1. HfTi8VGa3Pd (R3m, No. 160): ML-r2SCAN meta-GGA ωp,min 1.39 eV
2. Mn3Ni (Pmmm): ML-r2SCAN meta-GGA ωp,min 3.21 eV